Estimated by a model fitted to DFT

Ta2C (0001) (P-3m1) on Co2FeAl (110) (Fm-3m) / ML-predicted r²SCAN+rVV10 / work of separation: 5 J/m²
NbGa3 (101) (I4/mmm) on W2C (010) (Pbcn) / ML-predicted r²SCAN+rVV10 / work of separation: 4.2 J/m²
Cd (10-10) (P63/mmc) on CuInTe2 (103) (I-42d) / ML-predicted r²SCAN+rVV10 (remark: this method failed a lab check: work of separation) / work of separation: 0.9 J/m²
R-3m CuAlO2(01-12) on Pnma LaLuO3(001) / ML-predicted r²SCAN+rVV10 / work of separation: 1.7 J/m²
Ir3Si (001) (I4/mcm) on BaSb2O6 (10-12) (P-31m) / ML-predicted r²SCAN+rVV10 (remark: this method failed a lab check: work of separation) / work of separation: 2 J/m²
PtSi (011) (Pnma) on CoF2 (101) (P42/mnm) / ML-predicted r²SCAN+rVV10 (remark: this method failed a lab check: work of separation) / work of separation: 1.1 J/m²
P43212 SiO2(001) on Fd-3m Ca2Ta2O7(100) / ML-predicted r²SCAN+rVV10 / work of separation: 2.7 J/m²
HfB2 (0001) (P6/mmm) on PtCoO2 (01-12) (R-3m) / ML-predicted r²SCAN+rVV10 / work of separation: 4.6 J/m²
P6/mmm TaB2(0001) on Pnma NdScO3(100) / ML-predicted r²SCAN+rVV10 (remark: this method failed a lab check: work of separation) / work of separation: 2.3 J/m²
WN (0001) (P-6m2) on CoSb3 (110) (Im-3) / ML-predicted r²SCAN+rVV10 (remark: this method failed a lab check: work of separation) / work of separation: 3.3 J/m²
Pa (110) (I4/mmm) on K2Te (111) (Fm-3m) / ML-predicted r²SCAN+rVV10 (remark: this method failed a lab check: work of separation) / work of separation: 0.7 J/m²
Ti5Si4 (101) (P41212) on HgCdO2 (11-1) (C2/m) / ML-predicted r²SCAN+rVV10 (remark: this method failed a lab check: work of separation) / work of separation: 3.8 J/m²